# ML-estimated longitudinal speed of sound of hexagonal Mg₀.₀₁Sb₂Sr₂Zn₀.₉₉ (P6₃/mmc): 3.61 km/s